FePt(001)/GaSb(110)
functional: ML-r²SCAN+rVV10 with HSE06 band edges
remark: this method failed a lab check
n-type SBH: 0.42 eV

Si₀.₇₁₈₇₅Ge₀.₂₈₁₂₅/Si₀.₂₅Ge₀.₇₅ interface on a (001) Si substrate
functional: ML-HSE06 with spin–orbit coupling
remark: this method failed a lab check
conduction band discontinuity ΔE_c (positive if higher in the second layer): 0.18 eV

cadmium tin arsenide in #122, Co incorporated on the Cd sublattice (CoCd), Δμ at the growth limit of lowest defect ΔH_f
functional: ML-r²SCAN with HSE06 band edges
remark: further charges may be stable
defect formation enthalpy with the Fermi energy at midgap: 1.18 eV

Tl(0001) in contact with Sr₂TiO₄(001) (K2NiF4 type)
functional: ML-r²SCAN+rVV10 with HSE06 band edges
n-type SBH: 0.93 eV